Estimates from a network trained on simulations for real and hypothetical materials (not simulated directly).

ML-r2SCAN+rVV10 with HSE06 band edges run on Sc(0001) coating on Ga2O3(010) (β-gallia type) finished: n-type SBH = 0.28 eV
ML-r2SCAN+rVV10 run on Rh(100) contact to ML MoS2 finished: unrelaxed work of separation W_sep = 1.91 J m⁻²
ML-r²SCAN run on monoclinic YNa3Si6O15 (space group C2/m, #12) finished: optical dielectric constant calculated with r2SCAN = 2.44
ML-r²SCAN run on amorphous Hf52Si38La10 oxide (remark: a learned potential made the glass) finished: ε(0) = 12.4
ML-r²SCAN run on orthorhombic Y3SrO5 (space group Cmcm, #63) (remark: without LO-TO splitting) finished: highest-frequency Γ mode without LO–TO splitting = 562 1/cm
ML-r2SCAN+rVV10 run on Ca4BiO(BO3)3 (space group Cm) finished: enthalpy of formation = -2.90 eV/atom
ML-r²SCAN run on rhombohedral ZnSr2TeO6 (space group R3, #146) finished: optical dielectric constant calculated with r2SCAN = 3.79
ML-r²SCAN run on monoclinic Mn2Sc3 (space group C2/m, #12) finished: enthalpy of formation = 0.00 eV/atom
an ML model of the study of adsorption in HSE06 (starting from r2SCAN's structures) run on Mg2YCr3S8 (space group R-3m), (10-14) surface finished: adsorption energy E_ads of CO calculated with the HSE06 hybrid functional = -0.65 eV
ML-r²SCAN run on orthorhombic In2GeSe (space group Pbam, #55) finished: direction-averaged phonon thermal conductivity of the isotopically pure crystal at room temperature from the Boltzmann transport equation with r2SCAN = 4.7 W/(m K)
ML-r2SCAN+rVV10 run on Mo(110) on ZrSi2(001) (C49 structure) (remark: this method failed a lab check) finished: work of separation = 4.16 J m⁻²
ML-r²SCAN run on amorphous Si10C42N27H21 (at.%, mass density 2.138 g cm⁻³) (remark: a learned potential made the glass) finished: ε(0) = 6.62